Surrogate-model predictions for possibly hypothetical materials (not simulated directly).

compound; theory; n-type Schottky barrier height [eV]
Re (0001)–BeO (10−10) interface; ML-r2SCAN+rVV10 with HSE06 band edges; 5.35
Bi(0001) on Ta2O5(110) (B-type pentoxide structure); ML-r2SCAN+rVV10 with HSE06 band edges; 2.15
Ru (0001)–NaTaO3 (001) interface; ML-r2SCAN+rVV10 with HSE06 band edges; 0.49
Re (0001)–quartz-structured SiO2 (0001) interface; ML-r2SCAN+rVV10 with HSE06 band edges; 2.69
Rh (001)–NaTaO3 (120) interface; ML-r2SCAN+rVV10 with HSE06 band edges; 0.75
Zn (0001)–YVO4 (100) interface; ML-r2SCAN+rVV10 with HSE06 band edges; 0.29
Ba (110)–ThO2 (110) interface; ML-r2SCAN+rVV10 with HSE06 band edges; 1.42
Ag(111) on ScPO4(100) (zircon structure); ML-r2SCAN+rVV10 with HSE06 band edges; 1.95